Machine-learning estimates, not calculations

| formula | method | remark | work of separation W_sep [J/m^2] |
|---|---|---|---|
| P3121 Se(10-10) covered by I4/mmm ZrH2(101) | ML-estimated r2SCAN+rVV10 | this method failed a lab check: work of separation | 1.65 |
| Fm-3m KF(100) covered by P213 PtAl(100) | ML-estimated r2SCAN+rVV10 | this method failed a lab check: work of separation | 0.56 |
| P4/nmm PrSF(001) covered by Cmc21 Cs2S3(010) | ML-estimated r2SCAN+rVV10 | - | 0.27 |
| R-3m RbLaO2(10-14) covered by P63/mcm Sc5Si3(10-10) | ML-estimated r2SCAN+rVV10 | this method failed a lab check: work of separation | 1.18 |
| Ibam V6Si5(110) covered by Fm-3m Pt(111) | ML-estimated r2SCAN+rVV10 | - | 4.83 |
| R-3c Al2O3(01-12) covered by P-6m2 TaN(11-20) | ML-estimated r2SCAN+rVV10 | this method failed a lab check: work of separation | 1.8 |
| R-3m PdCoO2(0001) covered by P4/nmm PaAs2(001) | ML-estimated r2SCAN+rVV10 | - | 3.95 |
| Fm-3m Rb2O(110) covered by Pbcn AlTaO4(010) | ML-estimated r2SCAN+rVV10 | - | 1.55 |